Machine-learning estimates, not calculations

We ran estimated HSE06 on the B_Al-N_i pair in sapphire (Al2O3) and found that its binding energy (positive if they attract) (between neutral defects) is 1.12 eV.
We ran surrogate HSE06 on the B_Si-In_Ge pair in zinc-blende SiGe [F-43m] (an ordered alloy) and found that its pair binding energy at total charge -2 is -0.28 eV.
We ran ML-predicted r2SCAN on mobile interstitial Sb with charge +3 in YF3 [Pnma] (orthorhombic) and found that its migration barrier is 1.54 eV.
We ran ML-HSE06 on a complex of a Cr interstitial and a Li interstitial in fluorite CaF2 and found that its binding energy with pair and constituents neutral is 1.37 eV.
When the P_Hf-Be_i complex in HfSiO4 [I41/amd] is calculated with estimated HSE06, the binding energy (positive if they attract) (between neutral defects) is 3.9 eV.
We ran surrogate HSE06 on interstitial Fe as a nearest neighbour of a single Na atom replacing Zr in Hf0.5Zr0.5O2 in hafnia's polar orthorhombic form, with Hf and Zr in alternate (001) planes and found that its binding energy of the -3 complex is 0.46 eV.
We ran surrogate HSE06 on an extra, interstitial Li atom paired with interstitial Mn in BN [F-43m] and found that its stabilization energy of the pair in Li_i(+1) + Mn_i(+2) → Li_i–Mn_i(+3) is -0.87 eV.
We ran ML-predicted HSE06 on C on O's site next to a vacancy of Si in α-quartz SiO2 and found that its binding energy of the neutral pair is 6.77 eV.
When the interstitial Ar atom with charge 0 in YOF (rhombohedral) is calculated with ML-predicted HSE06, the activation energy for migration is 1.35 eV.
When the -1 state of P_Se with a neighbouring V_Se in zinc-blende ZnSe is calculated with ML-HSE06, the migration energy is 2.32 eV.
When a nearest-neighbor pair of a Na atom occupying a Ga site and Lu in place of one Ga atom in zinc-blende GaAs [F-43m] is calculated with estimated HSE06 (remark: shallow levels aren't counted), the -1/-2 ionization level above the VBM is 0.36 eV.
We ran ML-estimated r2SCAN on Mo atom at an interstitial site with charge +2 in ZnTe [F-43m] (zinc-blende) and found that its migration energy is 1.03 eV.